| Crystal | Symmetry | Functional | Remark | Result |
|---|---|---|---|---|
| TaNbSiTe4 | P21 | ML-r2SCAN+rVV10 | - | hole effective mass 0.89 m0 |
| BeSi<sub>2</sub>Sb<sub>2</sub> | Pmma | ML-r²SCAN | without LO-TO splitting | highest-frequency Γ mode without LO–TO splitting 572 cm⁻¹ |